Estimates from a network trained on simulations (not calculations):

Q: What does ML-r2SCAN give for tetragonal Zr3Mn2Pt (space group P4/mmm)?
A: The elastic constant (C44) is 52.1 GPa.

Task: estimate the ML-r2SCAN result for tetragonal Y2Cu3AsGa4 (space group P-4m2).
Answer: sunlight absorbed by an opaque piece 39.7 %

Task: estimate the ML-r2SCAN result for tetragonal Au5Ni4Ag (space group P4/mmm).
Answer: unscreened plasma energy of free electrons 5.00 eV

Task: estimate the ML-r2SCAN result for rhombohedral Nb2Sc3Mn (space group R-3m).
Answer: interband ε2 (1.25 eV) 33.8